Formula & Symmetry & Functional & Remark & Result \\
\hline
tetragonal ordered Cd₀.₅Zn₀.₅SnAs₂ (102) & I-4, no. 82 & ML-r²SCAN+rVV10 & - & surface energy 0.74 J/m² \\
a-Ti₄₀Ge₆₀ (at.%) & - & ML-r²SCAN with HSE06's shift & a learned potential made the glass; this method failed a lab check & predicted Tauc gap 2.16 eV \\
Zr2Al9CuNi & Cm & ML-DFT-r2SCAN & - & bulk modulus 114 GPa \\
cubic NaBr(100)/cubic KZnF₃(100) & - & ML-r²SCAN+rVV10 with HSE06 band edges & - & valence offset (film less substrate) 1.78 eV \\